Values estimated by a neural network for known or invented materials (not first-principles results).

Calculations on an orthorhombic V2MoO8 (010)/tetragonal CuGaSe2 (110) junction with ML-r2SCAN+rVV10 with HSE06 band edges yield a valence offset (film less substrate) of -1.51 eV. Calculations on a tetragonal ZrO2 (101)/rhombohedral YOF (0001) junction with ML-r2SCAN+rVV10 with HSE06 band edges yield a valence offset (film less substrate) of -0.15 eV.